# Properties predicted by machine learning (not simulated directly)

Formula; Symmetry; Case; Method; Remark; Transition level ε(-1/0) measured from the VBM [eV]
Sb2S6O21; P-1, triclinic; Sr_Sb defect; ML-r2SCAN+rVV10 with HSE06 band edges; further charges may be stable; 1.66